- orthorhombic Y3Sr2RhIr2Sn (Amm2, #38): ML-r²SCAN average sound velocity 2.1 km s⁻¹